Estimated by a model fitted to DFT

## Cmcm YGe₃(010) on I4/mmm Ca₂ZnN₂(001)
ML-estimated r²SCAN+rVV10 results
remark: this method failed a lab check: work of separation
work of separation W_sep: 1.29 J/m2

## Fm-3m NaBr(110) on P4/nmm LaOF(001)
ML-estimated r²SCAN+rVV10 results
work of separation W_sep: 0.79 J/m2

## I4/mmm protactinium(110) on P6̄m2 niobium nitride (101̄1)
ML-estimated r²SCAN+rVV10 results
work of separation W_sep: 4.04 J/m2

## P6₃/mmc niobium diselenide (0001) on P4/nmm lanthanum fluorosulfide (001)
ML-estimated r²SCAN+rVV10 results
remark: this method failed a lab check: work of separation
work of separation W_sep: 0.35 J/m2